| compound | symmetry | theory | formation energy from the elements [eV atom⁻¹] |
|---|---|---|---|
| Fe3Co3PtGa | P4/mmm | ML-DFT-r2SCAN | -0.21 |
| Sc2(SnN2)3 | R-3c | ML-SCAN | -0.63 |